Compound & Space group & Case & Theory & Remark & Result \\
\hline
KTlSeO4 & Cmcm & F on O's site, in the growth that favours it most & ML-r2SCAN+rVV10 with HSE06 band edges & further charges may be stable & formation energy with Fermi level in mid gap 0.83 eV \\
CdGa4Sb4Se & No. 160 & Ga-site Cu (Cu_{Ga}), in the growth that favours it most & ML-r2SCAN+rVV10 with HSE06 band edges & further charges may be stable & formation energy with Fermi level in mid gap 0.68 eV \\
sillenite-type Bi12GeO20 & - & H interstitial (H_{i}) & an ML model of the study of a defect (r2SCAN, against HSE06's band edges) & further charges may be stable & defect's formation energy in mid-gap, under the growth that favours it 0.27 eV \\
Ca2GaO5Sc & No. 46 & O-site C (C_{O}), in the growth that favours it most & ML-r2SCAN with HSE06 band edges & further charges may be stable & formation energy with Fermi level in mid gap 4.08 eV \\
Cs2BaPdPb4Se21 & I4/m & Pd vacancy, in the growth that favours it most & ML-r2SCAN+rVV10 with HSE06 band edges & further charges may be stable & formation energy with Fermi level in mid gap 0.86 eV \\
AsCdPSi & No. 24 & As-site Ni (Ni_{As}), in the growth that favours it most & ML-r2SCAN with HSE06 band edges & further charges may be stable & formation energy with Fermi level in mid gap 1.95 eV \\
Ca3O4Zn & No. 123 & H interstitial (H_{i}), in the growth that favours it most & ML-r2SCAN with HSE06 band edges & further charges may be stable & formation energy with Fermi level in mid gap 0.78 eV \\
InLa3S6 & No. 18 & S-site N (N_{S}) & an ML model of the study of a defect (r2SCAN, against HSE06's band edges) & further charges may be stable & defect's formation energy in mid-gap, under the growth that favours it 2.76 eV \\
CdSe8Zn7 & No. 216 & missing Se atom (v_{Se}), in the growth that favours it most & ML-r2SCAN with HSE06 band edges & further charges may be stable & formation energy with Fermi level in mid gap 1.57 eV \\
RbGeTe & R-3m & Ge vacancy, in the growth that favours it most & ML-r2SCAN+rVV10 with HSE06 band edges & further charges may be stable & formation energy with Fermi level in mid gap 1.10 eV \\
K8TaNb7O24 & R3 & K vacancy, in the growth that favours it most & ML-r2SCAN with HSE06 band edges & further charges may be stable & formation energy with Fermi level in mid gap 0.69 eV \\
HfO2 & No. 14 & O-site F (F_{O}), in the growth that favours it most & ML-r2SCAN with HSE06 band edges & further charges may be stable & formation energy with Fermi level in mid gap -1.58 eV \\